Calculated results with some random noise added

With approximate r²SCAN, we obtain for Cu migration by the interstitial mechanism in TiO2 (space group P42/mnm) (rutile, charge +2, unpaired electrons: 1) a ΔE_m ([0 0 1] direction) of 0.35 eV.